ML-DFT (r2SCAN) predicts that the YIn₃/InGaAs₂(001) metal-semiconductor junction has an interfacial energy of 0.1 J/m^2. ML-DFT (r2SCAN) predicts that the ScB₁₂/Si(001) metal-semiconductor junction, with Be segregation has an interfacial energy of 1.3 J/m^2. ML-DFT (r2SCAN) gives the V₂Ga₅/InAlAs₂(001) metal-semiconductor junction an interfacial energy of 1.0 J/m^2. ML-DFT (r2SCAN) gives InBi on c-BN(001) an interfacial energy of 4.9 J/m^2. ML-DFT (r2SCAN) predicts that NbSn2 on 6H-SiC(000-1) has an interfacial energy of 1.7 J/m^2. ML-DFT (r2SCAN) predicts that the RuZn₃/O-terminated diamond(111) metal-semiconductor junction has an interfacial energy of -2.8 J/m^2. ML-DFT (r2SCAN) gives the Cu₂As/H-terminated diamond(001) metal-semiconductor junction an interfacial energy of 0.8 J/m^2. ML-DFT (r2SCAN) gives the Y₂Au/AlGaAs₂(110) metal-semiconductor junction an interfacial energy of -1.1 J/m^2. ML-DFT (r2SCAN) gives the Sc₅Si₃/Si(111) metal-semiconductor junction, with Pt segregation an interfacial energy of -0.1 J/m^2. ML-DFT (r2SCAN) predicts that the MgCu₂/GaSb(110) metal-semiconductor junction has an interfacial energy of 0.5 J/m^2. ML-DFT (r2SCAN) gives the WGe₂/InAlAs₂(001) metal-semiconductor junction an interfacial energy of 1.3 J/m^2. ML-DFT (r2SCAN) predicts that the RuAl/α-Ga₂O₃(112̄0) metal-semiconductor junction has an interfacial energy of -1.3 J/m^2. ML-DFT (r2SCAN) predicts that the ZrSi/Ge(111) metal-semiconductor junction has an interfacial energy of 0.6 J/m^2. ML-DFT (r2SCAN) gives Ta5Si3 on O-terminated diamond(001) an interfacial energy of -2.1 J/m^2. ML-DFT (r2SCAN) gives the Ni₃Si/H-terminated diamond(001) metal-semiconductor junction an interfacial energy of 2.2 J/m^2. ML-DFT (r2SCAN) predicts that BeCu on AlGaN2(000-1) has an interfacial energy of 0.1 J/m^2. ML-DFT (r2SCAN) predicts that ErPt3 on AlGaN2(0001) has an interfacial energy of 1.2 J/m^2. ML-DFT (r2SCAN) predicts that the YRh₅/β-Ga₂O₃(2̄01) metal-semiconductor junction has an interfacial energy of -0.3 J/m^2. ML-DFT (r2SCAN) predicts that CoGa on InAlAs2(001) has an interfacial energy of 0.9 J/m^2. ML-DFT (r2SCAN) gives HfGe2 on CdTe(110) an interfacial energy of 0.6 J/m^2. ML-DFT (r2SCAN) gives Zr2Ga on AlP(001) an interfacial energy of 0.0 J/m^2. ML-DFT (r2SCAN) predicts that the Fe/Cd₂SeTe(001) metal-semiconductor junction has an interfacial energy of 3.1 J/m^2. ML-DFT (r2SCAN) gives the Pd₃B/Ga₂AsSb(001) metal-semiconductor junction an interfacial energy of 0.1 J/m^2. ML-DFT (r2SCAN) gives VNi2Ga on GaP(110) an interfacial energy of 0.7 J/m^2.